Machine-learning estimates, not calculations

ML-r2SCAN+rVV10 gives iridium(111) on top of yttrium oxyfluoride (0001) (remark: this method failed a lab check: a work of adhesion's change between two substrates) an ideal work of separation (W_sep) of 0.52 J m⁻².

ML-r2SCAN+rVV10 gives a rhombohedral NaTmS2(0001)/trigonal SrMg2As2(0001) junction a separation work of 0.6 J m⁻².

ML-r2SCAN+rVV10 predicts that Fm-3m Ag(111) on R-3 Mo3Te4(10-11) has a separation work of 1.18 J m⁻².

ML-r2SCAN+rVV10 predicts that a rhombohedral sodium nitrate (10-11)/rhombohedral double perovskite Ba2BiSbO6(11-20) junction has a separation work of 0.45 J m⁻².

ML-r2SCAN+rVV10 predicts that Pnma GeSe(100) on Fm-3m Li2Te(111) has a separation work of 0.36 J m⁻².

ML-r2SCAN+rVV10 gives a cubic TiIr3(110)/tetragonal TaRu(101) junction a separation work of 5.63 J m⁻².

ML-r2SCAN+rVV10 predicts that a hexagonal Zr5Ge3(10-10)/cubic Co2MnGa(110) junction has a separation work of 3.82 J m⁻².

ML-r2SCAN+rVV10 gives R-3m RbErO2(0001) on P63mc CdBr2(0001) a separation work of 0.23 J m⁻².